Surrogate-model predictions

At the ML-estimated HSE06 level, a Mn atom at an interstitial site beside a Zr_Al substitution in α-Al2O3 (remark: shallow levels aren't counted) shows a transition level for 0/-1 relative to the VBM of 6.97 eV. According to estimated HSE06, one H atom in place of a host C atom and Si at a site normally held by C side by side in diamond (remark: shallow levels aren't counted) has a ε(0/-1) − E_V of 0.57 eV. According to ML-estimated HSE06, the P_Si-V_Si complex in 3C-SiC (remark: shallow levels aren't counted) has a (+1/0) level measured from the valence band maximum of 0.73 eV. At the ML-predicted HSE06 level, a complex of a Na interstitial and an O interstitial in α-quartz SiO2 (remark: shallow levels aren't counted) shows a +1/0 level relative to the VBM of 2.76 eV. According to ML-predicted HSE06, one O atom in an interstitial position directly beside one La atom in place of a host Hf atom in monoclinic HfO2 (remark: shallow levels aren't counted) has a 0/-1 ionization level above the VBM of 1.26 eV. According to surrogate HSE06, the Cl_S substitutional defect paired with substitutional F on the S site at nearest-neighbour distance in 2H-MoS2 (P63/mmc) (remark: shallow levels aren't counted) has a transition level above valence band (+2/+1) of 0.22 eV. At the ML-HSE06 level, the Sn_Ga-C_i complex in wurtzite GaN (remark: shallow levels aren't counted) shows a +2/+1 level relative to the VBM of 1.29 eV. At the ML-estimated HSE06 level, a Cu atom at an interstitial site next to a Fe interstitial in beta-Ga2O3 (remark: shallow levels aren't counted) shows a thermodynamic +1/-1 level above the valence band of 4.12 eV. At the ML-HSE06 level, a complex of I in place of one N atom and O at a N site in wurtzite AlN (P63mc) (remark: shallow levels aren't counted) shows a +1/-1 level relative to the VBM of 4.95 eV. At the surrogate HSE06 level, the Na_Zr-S_O complex in monoclinic ZrO2 (remark: shallow levels aren't counted) shows a -1/-3 ionization level above the VBM of 2.76 eV. According to ML-estimated HSE06, the As_In-V_P pair in zinc-blende InP (F-43m) (remark: shallow levels aren't counted) has a +2/+1 level relative to the VBM of 0.35 eV. According to ML-predicted HSE06, a nearest-neighbor pair of an extra, interstitial beryllium atom and iodine replacing a nitrogen atom in h-BN (P63/mmc) (remark: shallow levels aren't counted) has a transition level above valence band (+1/0) of 3.67 eV. According to estimated HSE06, an empty O lattice site as a nearest neighbour of one Ni atom in an interstitial position in fluorite CeO2 (remark: shallow levels aren't counted) has a ε(+3/+2) referenced to the valence band edge of 1.99 eV. According to estimated HSE06, a nearest-neighbor pair of a Sr_Al substitution and a Sn_Al substitution in rhombohedral LaAlO3 (remark: shallow levels aren't counted) has a transition level above valence band (+3/+2) of 0.08 eV. At the surrogate HSE06 level, Cd on W's site next to Nb on W's site in 2H-WS2 (P63/mmc) (remark: shallow levels aren't counted) shows a ε(-2/-3) above the valence band maximum of 1.33 eV. According to surrogate HSE06, the C interstitial in the first coordination shell of one Nb atom in place of a host Sn atom in rutile SnO2 (P42/mnm) (remark: shallow levels aren't counted) has a +3/+1 ionization level above the VBM of 2.07 eV. At the estimated HSE06 level, the 1NN complex of the O monovacancy with Ag substituting for La in hexagonal La2O3 (remark: shallow levels aren't counted) shows an energy of the -1/-2 transition above the valence band top of 4.3 eV. According to ML-HSE06, a complex of Cu at a Zr site and a Fe_i interstitial in HfZrO4 (Pc) (an ordered alloy) (remark: shallow levels aren't counted) has an energy of the +3/+2 transition above the valence band top of 0.83 eV. According to ML-HSE06, a nearest-neighbor pair of Zn in place of one Zr atom and Nb at a Zr site in zircon (ZrSiO4) (remark: shallow levels aren't counted) has a E(+1/0) − E_VBM of 0.64 eV. At the ML-HSE06 level, Zr occupying one Ge site and Li occupying one Ge site on neighbouring sites in alpha-quartz GeO2 (P3121) (remark: shallow levels aren't counted) shows a 0/-1 thermodynamic level (from VBM) of 1.83 eV. At the ML-estimated HSE06 level, fluorine on the oxygen site beside arsenic on the titanium site in antiferrodistortive SrTiO3 (remark: shallow levels aren't counted) shows a position of the +2/0 level above the VBM of 2.88 eV.